ML estimates for real and hypothetical materials (not first-principles results).

Calculations on Sr3Si4P6(001) [P2_1/m] (from the bulk band edges) with ML-r2SCAN meta-GGA yield an ionization potential of 4.63 eV.
Calculations on the (10-14) surface of CaMn(SeO4)2 [R-3] (from the bulk band edges) with ML-HSE06 hybrid DFT yield an ionization potential of 8.10 eV.